## Pb (111)–1L WSi2N4 interface
ML-r²SCAN+rVV10 results
ideal work of separation (unrelaxed): 0.3 J m⁻²